Machine-learning estimates, not calculations

According to estimated r2SCAN, interstitial Sr atoms [+2] in Al2O3 (C2/m) (θ-phase) has a diffusion barrier of 1.15 eV.